Estimates for ideal, clean interfaces

Pnma Nb<sub>2</sub>C(011)/Fm-3m NbN(100) by ML-predicted r2SCAN+rVV10 => work of separation 2.28 J/m²
I4/mmm TiGa<sub>3</sub>(101)/Pnma MoO<sub>3</sub>(100) by ML-predicted r2SCAN+rVV10 (remark: this method failed a lab check: work of separation) => work of separation 1.69 J/m²
P-6m2 ZrTe(10-11)/P6<sub>3</sub>/mmc Dy(10-11) by ML-predicted r2SCAN+rVV10 => work of separation 2.15 J/m²
R-3m Th<sub>3</sub>N<sub>4</sub>(0001)/P-3m1 CaI<sub>2</sub>(0001) by ML-predicted r2SCAN+rVV10 => work of separation 0.22 J/m²
Pm-3m PaIr<sub>3</sub>(111)/R-3m MgAl<sub>2</sub>Se<sub>4</sub>(0001) by ML-predicted r2SCAN+rVV10 (remark: this method failed a lab check: work of separation) => work of separation 0.85 J/m²
Cmcm CaPtO<sub>3</sub>(010)/Pmn2<sub>1</sub> Cu<sub>2</sub>HgSiS<sub>4</sub>(010) by ML-predicted r2SCAN+rVV10 => work of separation 0.89 J/m²
Fd-3m Ge(110)/I4/mmm Li<sub>2</sub>CN<sub>2</sub>(101) by ML-predicted r2SCAN+rVV10 => work of separation 0.53 J/m²
F-43m NbFeSb(110)/F-43m BAs(110) by ML-predicted r2SCAN+rVV10 => work of separation 2.01 J/m²
C2/m As<sub>2</sub>Te<sub>3</sub>(001)/Pnma Sb<sub>2</sub>Se<sub>3</sub>(100) by ML-predicted r2SCAN+rVV10 => work of separation 0.22 J/m²
R-3m PdCoO<sub>2</sub>(0001)/P4<sub>2</sub>/nmc HfO<sub>2</sub>(101) by ML-predicted r2SCAN+rVV10 (remark: this method failed a lab check: work of separation) => work of separation 2.27 J/m²
I4/mmm TiAl3(101) on Fm-3m Pt(100) by ML-predicted r2SCAN+rVV10 => work of separation 5.22 J/m²
Cmmm Ta<sub>5</sub>B<sub>6</sub>(010)/P6<sub>3</sub>/mmc Tc(0001) by ML-predicted r2SCAN+rVV10 => work of separation 5.91 J/m²
Pnnm CaCl<sub>2</sub>(100)/Cmc2<sub>1</sub> Ag<sub>2</sub>GeS<sub>3</sub>(110) by ML-predicted r2SCAN+rVV10 => work of separation 0.23 J/m²
Cmcm ZrSi<sub>2</sub>(001)/P-42<sub>1</sub>m AgYTe<sub>2</sub>(100) by ML-predicted r2SCAN+rVV10 (remark: this method failed a lab check: work of separation) => work of separation 0.95 J/m²
Fm-3m HoTe(100)/Pm-3n V<sub>3</sub>Ge(100) by ML-predicted r2SCAN+rVV10 => work of separation 1.88 J/m²
Cmcm Zr<sub>3</sub>AlN(001)/Pbam Ru<sub>5</sub>Si<sub>3</sub>(010) by ML-predicted r2SCAN+rVV10 => work of separation 4.17 J/m²
P6<sub>3</sub>/mmc InSe(0001)/I4<sub>1</sub>/a NbO<sub>2</sub>(100) by ML-predicted r2SCAN+rVV10 => work of separation 0.3 J/m²
R32 Ni3Se2(01-12) on Aea2 Si2CN4(100) by ML-predicted r2SCAN+rVV10 (remark: this method failed a lab check: work of separation) => work of separation 0.52 J/m²
P2<sub>1</sub>/c MoO<sub>2</sub>(010)/Fd-3m LaPt<sub>2</sub>(111) by ML-predicted r2SCAN+rVV10 => work of separation 3.03 J/m²
Cmcm TiSi<sub>2</sub>(021)/Pnma Ni<sub>2</sub>Ge(100) by ML-predicted r2SCAN+rVV10 => work of separation 2.98 J/m²
I4<sub>1</sub>/amd Mo<sub>2</sub>N(001)/P-3m1 Sc<sub>2</sub>C(0001) by ML-predicted r2SCAN+rVV10 => work of separation 3.25 J/m²
Pm-3m ThTe(110)/Fd-3m C(111) by ML-predicted r2SCAN+rVV10 (remark: this method failed a lab check: work of separation) => work of separation 3.68 J/m²
Im-3m Na(111)/P6<sub>3</sub>/mmc ScAl<sub>3</sub>C<sub>3</sub>(0001) by ML-predicted r2SCAN+rVV10 (remark: this method failed a lab check: work of separation) => work of separation 1.37 J/m²
P6<sub>3</sub>/m Ti<sub>3</sub>Se<sub>4</sub>(10-10)/I4<sub>1</sub>/a HfGeO<sub>4</sub>(001) by ML-predicted r2SCAN+rVV10 (remark: this method failed a lab check: work of separation) => work of separation 1.26 J/m²